Machine-learning estimates for known or invented materials.

Task: estimate the ML-HSE result for C$_{14}$H$_{30}$P$_4$O$_{10}$ (P$\bar{1}$).
Answer: estimated minimum direct energy gap 7.01 eV

Q: What does ML-r²SCAN give for TaCa$_3$LiS$_6$ (R$\bar{3}$c)?
A: The estimated minimum direct energy gap is 1.61 eV.

Q: What does ML-r²SCAN give for RuTi$_3$Mg$_4$La$_6$Ac$_2$O$_{24}$ (P$\bar{1}$)?
A: The estimated minimum direct energy gap is 0.60 eV.

Q: What does ML-HSE give for Ca3PI3 (Immm)?
A: The estimated minimum direct energy gap is 2.78 eV.

Q: What does ML-r²SCAN+U give for Co$_2$Ba$_2$CsF$_{11}$ (I$\bar{4}$m2)?
A: The estimated minimum direct energy gap is 2.61 eV.

Task: estimate the ML-r²SCAN+rVV10 result for Tl$_5$BrCl$_4$ (C2/m).
Answer: estimated minimum direct energy gap 2.43 eV

Q: What does ML-HSE give for PaErSr$_2$O$_6$ (Fm$\bar{3}$m) (remark: 4f levels left out)?
A: The estimated minimum direct energy gap is 5.29 eV.

Task: estimate the ML-r²SCAN+U result for MgWF$_6$ (R$\bar{3}$).
Answer: estimated minimum direct energy gap 2.24 eV

Q: What does ML-r²SCAN give for Ba2ZnMoPb3O9 (C2/m)?
A: The estimated minimum direct energy gap is 2.12 eV.

Q: What does ML-r²SCAN+rVV10 give for ZrAl4Cu4Pb2O15 (P-1)?
A: The estimated minimum direct energy gap is 0.53 eV.

Q: What does ML-HSE give for Pb2BeSi2O7 (P42/mnm)?
A: The estimated minimum direct energy gap is 4.45 eV.

Q: What does ML-r²SCAN+rVV10 give for C25H20I4O8S4Si (I-4)?
A: The estimated minimum direct energy gap is 2.55 eV.

Task: estimate the ML-r²SCAN result for LiDyW2O8 (P2/c) (remark: 4f levels left out).
Answer: estimated minimum direct energy gap 4.13 eV

Task: estimate the ML-HSE result for KCs$_3$S$_2$ (C2).
Answer: estimated minimum direct energy gap 3.09 eV

Q: What does ML-r²SCAN+rVV10 give for IrAl$_3$S$_6$ (Cc)?
A: The estimated minimum direct energy gap is 1.79 eV.

Task: estimate the ML-r²SCAN result for AgGaAlRbI$_6$ (Cm).
Answer: estimated minimum direct energy gap 2.87 eV

Q: What does ML-HSEsol give for CrBaNF$_5$ (P2$_1$)?
A: The estimated minimum direct energy gap is 3.16 eV.

Q: What does ML-HSE give for Ba2GeO4 (P21/m)?
A: The estimated minimum direct energy gap is 5.60 eV.

Q: What does ML-r²SCAN+rVV10 give for RbHS (Amm2)?
A: The estimated minimum direct energy gap is 3.44 eV.

Q: What does ML-HSE give for MgGaTiN3 (C2221)?
A: The estimated minimum direct energy gap is 3.76 eV.

Task: estimate the ML-r²SCAN+rVV10 result for CeHfK₈S₁₀ (P2₁/c, no. 14).
Answer: estimated minimum direct energy gap 0.77 eV

Task: estimate the ML-HSEsol result for Zn$_{15}$Mg$_{16}$BaS$_{32}$ (F222).
Answer: estimated minimum direct energy gap 3.67 eV

Task: estimate the ML-HSE result for Tc$_2$Tb$_2$O$_7$ (Fd$\bar{3}$m) (remark: 4f levels left out).
Answer: estimated minimum direct energy gap 2.92 eV

Q: What does ML-HSE give for As$_2$O$_5$ (Pnma)?
A: The estimated minimum direct energy gap is 3.61 eV.